{"formula": "Be2PI", "sg": "R-3m, #166", "xc": "ML-r2SCAN with spin–orbit coupling", "valence-band spin-splitting constant [eV Å]": 0.0000}
{"formula": "NiTa2S6", "sg": "R-3m, #166", "xc": "ML-r2SCAN+rVV10", "absolute value of the spin polarization at EF [%]": 2.2}